Machine-learning estimates, not calculations

At the ML-r2SCAN+rVV10 level, hexagonal ScB2 (10-11) on a monoclinic BaBiO3 (010) substrate (remark: this method failed a lab check: work of separation) shows a work of separation W_sep of 3.63 J m⁻².
According to ML-r2SCAN+rVV10, cubic LaPd3 (110) on a B1 TbTe (100) substrate has a work of separation W_sep of 1.91 J m⁻².
At the ML-r2SCAN+rVV10 level, Pca21 PtGeSe(010) on Pnnm FeAs2(101) shows a work of separation W_sep of 1.61 J m⁻².
According to ML-r2SCAN+rVV10, trigonal TiSe2 (0001) on a trigonal La2O2Se (0001) substrate (remark: this method failed a lab check: work of separation) has a work of separation W_sep of 0.47 J m⁻².
At the ML-r2SCAN+rVV10 level, hexagonal Be (0001) on an α-Ti3AlC2 (0001) substrate shows a work of separation W_sep of 4.39 J m⁻².
According to ML-r2SCAN+rVV10, α-Ga (111) on a hexagonal Nb3Te4 (10-10) substrate has a work of separation W_sep of 1.25 J m⁻².
At the ML-r2SCAN+rVV10 level, GdFeO3-type SrRuO3 (010) on a hexagonal LiPd (10-10) substrate shows a work of separation W_sep of 2.96 J m⁻².
At the ML-r2SCAN+rVV10 level, R-3m KLuS2(10-11) on R-3m NaInS2(10-14) shows a work of separation W_sep of 0.43 J m⁻².
At the ML-r2SCAN+rVV10 level, Ni(111) on TaN-ended Ta2N(10−11) (ε-Fe2N structure) (remark: this method has passed no lab check, and failed one on pairs that react) shows a work of separation W_sep of 3.39 J m⁻².
According to ML-r2SCAN+rVV10, R-3m Sr2NI(0001) on P4/nmm BiOI(001) has a work of separation W_sep of 0.15 J m⁻².
At the ML-r2SCAN+rVV10 level, cubic ZnTe (110) on a tetragonal KrF2 (101) substrate shows a work of separation W_sep of 1.29 J m⁻².
According to ML-r2SCAN+rVV10, hexagonal SrCuAs (0001) on a trigonal MgO2H2 (0001) substrate has a work of separation W_sep of 0.78 J m⁻².
At the ML-r2SCAN+rVV10 level, Pnma SrCaSn(001) on Pmc21 AlGaN2(100) [wurtzite (11-20)] shows a work of separation W_sep of 1.41 J m⁻².
At the ML-r2SCAN+rVV10 level, C49 HfGe2 (010) on a δ-TaNi3 (001) substrate shows a work of separation W_sep of 3.78 J m⁻².
At the ML-r2SCAN+rVV10 level, Ba(110) on YAlO3(010) (orthorhombic perovskite structure) (remark: this method failed a lab check: a work of adhesion's change between two substrates) shows a work of separation W_sep of 2.26 J m⁻².
At the ML-r2SCAN+rVV10 level, SnSe (100) [Pnma] on a rhombohedral KHoS2 (0001) substrate shows a work of separation W_sep of 0.26 J m⁻².
At the ML-r2SCAN+rVV10 level, P63/mmc C(0001) on I4/mmm Ca4As2O(101) (remark: this method failed a lab check: work of separation) shows a work of separation W_sep of 0.42 J m⁻².
According to ML-r2SCAN+rVV10, monoclinic Pd5B2 (100) on a hexagonal ZnO (11-20) substrate (remark: this method failed a lab check: work of separation) has a work of separation W_sep of 1.65 J m⁻².
According to ML-r2SCAN+rVV10, orthorhombic Ni3B (001) on a simple cubic Po (100) substrate has a work of separation W_sep of 2.03 J m⁻².
According to ML-r2SCAN+rVV10, Cu3Au-type VIr3 (100) on a C49 HfGe2 (010) substrate has a work of separation W_sep of 5.32 J m⁻².
According to ML-r2SCAN+rVV10, orthorhombic PtGe2 (010) on a high-temperature BaSiO3 (001) substrate (remark: this method failed a lab check: work of separation) has a work of separation W_sep of 0.95 J m⁻².
According to ML-r2SCAN+rVV10, Pm-3m YbIn(111) on Im-3m W(110) has a work of separation W_sep of 3.01 J m⁻².
According to ML-r2SCAN+rVV10, Pm-3m PrMg(100) on Pm-3m ThTe(111) has a work of separation W_sep of 1.71 J m⁻².
At the ML-r2SCAN+rVV10 level, I4/mmm Y2BiO2(001) on P-6m2 WC(10-10) shows a work of separation W_sep of 3.37 J m⁻².
At the ML-r2SCAN+rVV10 level, tetragonal Ti4O5 (100) on a B1 NdTe (100) substrate shows a work of separation W_sep of 1.61 J m⁻².
According to ML-r2SCAN+rVV10, cubic LuPd (100) on a cubic Laves phase NdMg2 (110) substrate has a work of separation W_sep of 2.46 J m⁻².
According to ML-r2SCAN+rVV10, orthorhombic GdScO3 (100) on a rhombohedral KErTe2 (10-14) substrate has a work of separation W_sep of 0.81 J m⁻².
At the ML-r2SCAN+rVV10 level, a Pb (111)/ZrO2 (210) (polar orthorhombic hafnia structure) stack (remark: this method failed a lab check: a work of adhesion's change between two substrates) shows a work of separation W_sep of 0.6 J m⁻².
At the ML-r2SCAN+rVV10 level, a Rh (111)/Al2O3 (11−20) (corundum structure) stack (remark: this method failed a lab check: a work of adhesion's change between two substrates) shows a work of separation W_sep of 1.68 J m⁻².
At the ML-r2SCAN+rVV10 level, tetragonal FePt (100) on a monoclinic Sr2B2O5 (001) substrate (remark: this method failed a lab check: work of separation) shows a work of separation W_sep of 1.32 J m⁻².
At the ML-r2SCAN+rVV10 level, Cmcm InBr(110) on P212121 Ag2SiO3(010) shows a work of separation W_sep of 0.97 J m⁻².
At the ML-r2SCAN+rVV10 level, rhombohedral Sb (0001) on a foordite SnNb2O6 (001) substrate (remark: this method failed a lab check: work of separation) shows a work of separation W_sep of 0.3 J m⁻².